Surrogate-model predictions for materials that may not exist (not simulated directly).

## Y$_{20}$Br$_{7}$O$_{4}$ in Pmc2$_{1}$, orthorhombic
ML-DFT-r2SCAN results
K$_{0}$: 59 GPa

## RaGaCH in P3m1, trigonal
ML-DFT-r2SCAN results
hole effective mass: 0.9 mₑ